# Learned estimates of DFT results (not simulated directly)

Q: What does ML-HSE06 give for the (02-1) surface plane of Nb11Tc7O52 (niobium technetium oxide) (No. 1) (from the bulk band edges)?
A: The ionization energy is 9.2 eV.

Task: estimate the ML-r2SCAN result for a CaGeN2(010) slab (No. 14) (from the bulk band edges).
Answer: ionization energy 4.3 eV

Q: What does ML-r²SCAN+rVV10 give for the (100) surface of C4H4ClKN2O3 (P21/c) (from the bulk band edges)?
A: The ionization energy is 6.0 eV.

Q: What does ML-HSE06 give for the (001) surface of MgZn3Ga6S7O4 (C2) (from the bulk band edges)?
A: The ionization energy is 6.1 eV.